Calculated results with some random noise added

Task: estimate the approximate HSE result for In on Hf's site next to Sn on Hf's site in monoclinic HfO2 [P21/c] (remark: the host may rearrange around In_Hf–Sn_Hf(+1); the host may rearrange around In_Hf(+1)).
Answer: binding energy (In_Hf (q = +1) + Sn_Hf (q = 0) -> (In_Hf–Sn_Hf) (q = +1), energy cost of separating the pair) 0.47 eV

Task: estimate the approximate HSE result for the Sc–C complex (Sc_Si–C_i) in 4H-SiC.
Answer: binding energy (neutral pair from neutral constituents, energy cost of separating the pair) 2.17 eV